Surrogate-model predictions

Mo2GaC(0001)/LaRh(010) junction / surrogate r2SCAN+rVV10 / work of separation 2.94 J m-2
P63/mmc Ru(10-10) on C2/m NbSb2(20-1) / surrogate r2SCAN+rVV10 / work of separation 3.23 J m-2
R-3m BaSiF6(11-20) on Fm-3m SrF2(111) / surrogate r2SCAN+rVV10 / work of separation 0.49 J m-2
Im-3m Nb(110) on Fm-3m NbC(100) / surrogate r2SCAN+rVV10 / work of separation 4 J m-2